Rough figures, taken from calculations and perturbed at random

approximate hybrid DFT (HSE06) run on 4H-SiC, B_C–Ga_Si finished: E_bind (B_C^{×} + Ga_Si^{×} -> (B_C–Ga_Si)^{×}, energy released on pairing) = 1.74 eV
approximate hybrid DFT (HSE06) run on monoclinic HfO2 (space group P21/c), Sc_Hf–Ti_Hf (remark: the host may rearrange around Sc_Hf–Ti_Hf(+1)) finished: E_bind (Sc_Hf^{×} + Ti_Hf^{•} -> (Sc_Hf–Ti_Hf)^{•}, energy released on pairing) = 0.05 eV